A fitted model's guesses for possibly hypothetical materials (not calculations)

ScZr9Sn2 (P4/mmm) / ML-DFT-r2SCAN / plasma frequency along the direction where it is lowest 2.32 eV
rhombohedral Cu3NaS8 (R-3) / ML-r2SCAN+rVV10 / plasma frequency along the direction where it is lowest 3.14 eV
orthorhombic Sc2CaInSr (Amm2) / ML-DFT-r2SCAN / plasma frequency along the direction where it is lowest 0.95 eV
monoclinic ZnAuSr2N (P21/m) / ML-DFT-r2SCAN / plasma frequency along the direction where it is lowest 1.51 eV
tetragonal Ni14PdTa (P4/mmm) / ML-DFT-r2SCAN / plasma frequency along the direction where it is lowest 3.07 eV
orthorhombic RuCuMn6 (Cmmm) / ML-DFT-r2SCAN / plasma frequency along the direction where it is lowest 2.45 eV
orthorhombic NiHfB3 (Cmcm) / ML-DFT-r2SCAN / plasma frequency along the direction where it is lowest 2.81 eV
monoclinic Fe4Ti2ZrAs4 (Pm) / ML-DFT-r2SCAN / plasma frequency along the direction where it is lowest 0.87 eV
tetragonal TiHg2RuLa (P4/mmm) / ML-DFT-r2SCAN / plasma frequency along the direction where it is lowest 3.30 eV
Ti2VRuC (P4/mmm) / ML-DFT-r2SCAN / plasma frequency along the direction where it is lowest 3.21 eV
trigonal Ru8Cu2Zn3Zr5 (P-3m1) / ML-DFT-r2SCAN / plasma frequency along the direction where it is lowest 2.78 eV
tetragonal InNi2Nb2 (P42/mnm) / ML-DFT-r2SCAN / plasma frequency along the direction where it is lowest 1.84 eV